Surrogate-model predictions

compound & method & remark & work per unit area to separate the interface into two free surfaces [J m⁻²] \\
\hline
hexagonal YCu5(10-10)/orthorhombic SrH2(100) stack & estimated r2SCAN+rVV10 & this method failed a lab check: work of separation & 1.3 \\
P63/mmc ZrNi3(0001) on Pm-3m LaZn(100) & estimated r2SCAN+rVV10 & - & 3.1 \\
rhombohedral Ti8C5(0001)/orthorhombic LaYO3(110) stack & estimated r2SCAN+rVV10 & this method failed a lab check: work of separation & 2.23 \\
orthorhombic WP2(010)/orthorhombic BaBr2(100) stack & estimated r2SCAN+rVV10 & this method failed a lab check: work of separation & 0.59 \\
tetragonal MoSi2(001)/tetragonal AlInP2(100) [zincblende (110)] stack & estimated r2SCAN+rVV10 & this method failed a lab check: work of separation & 1.7 \\
monoclinic Sr2Ru3O10(100)/hexagonal Pd2Si(0001) stack & estimated r2SCAN+rVV10 & - & 1.83 \\
rhombohedral As(0001)/tetragonal In(001) stack & estimated r2SCAN+rVV10 & - & 0.52 \\
C2/c LaNbO4(22-1) on P63mc CdBr2(0001) [4H polytype] & estimated r2SCAN+rVV10 & - & 0.44 \\
orthorhombic Ti3B4(001)/orthorhombic Gd3GaO6(110) stack & estimated r2SCAN+rVV10 & this method failed a lab check: work of separation & 1.74 \\
tetragonal Ir3Si(101)/hexagonal Nb2GaC(0001) stack & estimated r2SCAN+rVV10 & - & 6.28 \\
P63/mmc C(0001) on R-3c TeO3(11-20) & estimated r2SCAN+rVV10 & this method failed a lab check: work of separation & 0.52 \\
cubic V3Ge(100)/cubic Na3OCl(100) stack & estimated r2SCAN+rVV10 & this method failed a lab check: work of separation & 1.87 \\